compound; theory; remark; static dielectric constant ε0
amorphous silicon hafnium oxynitride (Hf/(Si+Hf) = 0.4, N/(N+O) = 0.14); ML-r2SCAN meta-GGA; a learned potential made the glass; 9.0
a-Hf0.71Ge0.22Ti0.07O2; ML-r2SCAN meta-GGA; a learned potential made the glass; 16.4
amorphous Si40B31Y29 oxide; ML-r2SCAN meta-GGA; a learned potential made the glass; 7.7
amorphous germanium-carbon-hydrogen (61 at.% Ge, 17 at.% C and 22 at.% H, mass density 1.436 g cm⁻³); ML-r2SCAN meta-GGA; a learned potential made the glass; 13.4
amorphous Mo73Al21Sc6 oxide; ML-r2SCAN meta-GGA; a learned potential made the glass; 10.2
Ge44Ni33Si23 glass; ML-r2SCAN meta-GGA; a learned potential made the glass; 19.3
amorphous silicon titanium zirconium oxynitride (Ti/(Si+Ti+Zr) = 0.14, Zr/(Si+Ti+Zr) = 0.09, N/(N+O) = 0.2); ML-r2SCAN meta-GGA; a learned potential made the glass; 7.04
a-Te0.53Si0.31Se0.16; ML-r2SCAN meta-GGA; a learned potential made the glass; 9.5
a-Se0.44As0.26Ge0.19Te0.11; ML-r2SCAN meta-GGA; a learned potential made the glass; 11.8
amorphous W71Ta29 oxide; ML-r2SCAN meta-GGA; a learned potential made the glass; 13.5
a-Se0.53Si0.2Ag0.17As0.1; ML-r2SCAN meta-GGA; a learned potential made the glass; 11.8
amorphous Ga73Zr19Se8 oxide; ML-r2SCAN meta-GGA; a learned potential made the glass; 13.1